Surrogate-model predictions

Compound; Functional; Remark; Ideal work of separation [J/m²]
Y2C3(110) [I-43d]/ZnTe(110) [F-43m] interface; ML-estimated r2SCAN+rVV10; this method failed a lab check: work of separation; 1.4